Please note that all values here are machine-learned estimates of the indicated method's results, not actual calculations or measurements. Some random noise has been added.

For the binding energy (positive if they attract) (between neutral defects) of a vacancy of Al next to Fe on Al's site in rhombohedral LaAlO3 (R-3c), ML-estimated HSE06 yields about 0.7 eV.
The ML-estimated HSE06 defect-pair binding energy for the 1NN complex of the Zn adatom with one Sb atom in place of a host S atom in monolayer tungsten disulfide (remark: all defects neutral) is about 1.9 eV.
If you need the binding energy (neutral defects, energy released on pairing) for a complex of a substitutional Ni impurity at the Ti site and a substitutional Cr impurity at the Ti site in rutile (O2Ti), ML-estimated HSE06 gives 1.30 eV.
For the Ag-Mn pair (Agᵢ–Mnᵢ) in CaF₂ (Fm3̄m, #225), the ML-estimated HSE06 Eb (> 0 is attractive) for neutral pair from neutral constituents is -0.2 eV.
Within the ML-estimated HSE06 approximation, the binding energy of the complex for neutral pair from neutral constituents (positive means attraction) for Ba at the Zr position neighboring an interstitial F atom (Ba_Zr–F_i) in monoclinic ZrO2 takes the value 0.59 eV.
For the S–Cr complex (S_P–Cr_Ga) in GaP, ML-estimated HSE06 gives the binding energy for neutral defects (> 0 is attractive) as about 0.9 eV.
Checked the ML-estimated HSE06 pair binding energy (neutral defects, energy cost of separating the pair) for the Au_Sn–Se_O center in rutile stannic oxide (P4₂/mnm) and got 1.7 eV.
What does ML-estimated HSE06 give for the binding energy (positive if they attract) (between neutral defects) of the Pt<sub>Si</sub>-Na<sub>i</sub> complex in quartz (silicon(IV) oxide) (P3<sub>2</sub>21, #154)? about 5.6 eV.
Q: What is the ML-estimated HSE06 binding energy (positive if they attract) (between neutral defects) for a boron-for-cerium substitution next to an interstitial niobium atom (B_Ce–Nb_i) in fluorite CeO2? A: 3.2 eV.
System: the fluorine–barium complex (F_{i}–Ba_{Zr}) in zirconium silicate (I4_1/amd); functional: ML-estimated HSE06; binding energy (positive if they attract) (between neutral defects): about 2.2 eV.
